These calculated values have been blurred a little, so none is exact

Within approximate HSE06, B substituting for Si with the Si monovacancy as its nearest neighbour in β-SiC (remark: B_Si–v_Si(0) can rearrange into a lower defect; B_Si–v_Si can rearrange into a lower defect) is found to have a ε(0/-1) referenced to the valence band edge of 1.34 eV.
Within approximate HSE06, a single Zn atom replacing Al adjacent to one Zr atom in place of a host Al atom in α-Al2O3 is found to have a binding energy associated with Zn_Al(-1) + Zr_Al(0) → Zn_Al–Zr_Al(-1) of 0.47 eV.